Machine-learning estimates for possibly hypothetical materials.

ML-r2SCAN+U predicts that Pt4MoO10 (I4/m) has a formation energy of -0.89 eV per atom.

ML-r2SCAN gives a neutral N vacancy in Mg2PdN2 (I4/mmm) (N-rich) a formation energy E_f of 0.75 eV.

ML-r2SCAN gives an amorphous SiO2/HfO2 gate stack with 10.9×10¹⁴ cations/cm² in its PoO_x dipole layer (remark: a learned potential made the glass; this method failed a lab check; the HfO2 is largely crystalline) a Vt shift of -0.844 V.

an ML model of a dielectric-dependent hybrid + spin-orbit coupling gives the β-AlxIn1−xGaO3 (x = 0.75)/β-Al0.75In0.5Ga0.75O3 heterojunction on β-Al0.25Ga1.75O3(010) (remark: this method failed a lab check) a hole barrier from β-Al0.75In0.25GaO3 into β-Al0.75In0.5Ga0.75O3 of -0.04 eV.

ML-r2SCAN+rVV10 with HSE06 band edges gives CuPd(110) on C(111) (diamond structure) a Schottky barrier Φn of 3.86 eV.

ML-r2SCAN predicts that Au2NbO6P (P21/m) has a formation energy of -1.69 eV per atom.

ML-r2SCAN+U and HSE06 gives Bi4Mn2O14Sr (P-1) an εs of 24.6.

ML-r2SCAN gives a CuFeGa(111) slab (P4/nmm) a WF of 4.60 eV.

ML-r2SCAN+rVV10 gives amorphous As9S73Se18 (remark: a learned potential made the glass) a Young modulus of 10.6 GPa.

ML-r2SCAN+rVV10 predicts that HfSn2S6 (P-31m) has a hole eff. mass of 1.00 m0.

ML-r2SCAN+rVV10 predicts that AgGa2SbTe2 (I-4m2) has an isotopically pure average lattice thermal conductivity at 300 K (r2SCAN, BTE) of 2.92 W/mK.

ML-r2SCAN+U gives BCu2F12Sr2 (C2) a compression modulus of 54 GPa.